Machine-learning estimates, not calculations

Task: estimate the surrogate HSE06 result for a complex of S substituting for O and Sb replacing a Zr atom in monoclinic ZrO2 (remark: shallow levels aren't counted).
Answer: ε(-1/-2) − E_V 5.19 eV

Task: estimate the ML-estimated HSE06 result for Hf at an interstitial site and Al substituting for Hf on neighbouring sites in HfO2 (Pca21) (remark: shallow levels aren't counted).
Answer: transition level for +2/+1 relative to the VBM 4.1 eV

Q: What does estimated HSE06 give for Zn(Si) diffusing via V(Si), q = +1 in 4H-SiC?
A: The migration enthalpy is 4.99 eV.